{"compound": "amorphous gallium-germanium-selenium (9 at.% Ga, 33 at.% Ge and 58 at.% Se)", "method": "ML-r2SCAN+D3", "remark": "a learned potential made the glass", "estimated bandgap energy with band tails omitted [eV]": 1.69}
{"compound": "amorphous S12Se77Sb11", "method": "ML-r2SCAN+D3", "remark": "a learned potential made the glass", "estimated bandgap energy with band tails omitted [eV]": 1.36}